# ML estimates for real and hypothetical materials (not simulated directly)

We ran ML-DFT-r2SCAN on a VZn$_{3}$/InGaP$_{2}$(001) Schottky contact and found that its specific interfacial energy is 0.61 J m-2.
When a HfB$_{2}$/ZnS(110) Schottky contact is calculated with ML-DFT-r2SCAN, the specific interfacial energy is 1.17 J m-2.
We ran ML-DFT-r2SCAN on a Sb/InAlP$_{2}$(001) Schottky contact and found that its specific interfacial energy is 0.57 J m-2.
When ScAg on α-Ga2O3(0001) is calculated with ML-DFT-r2SCAN, the specific interfacial energy is -5.39 J m-2.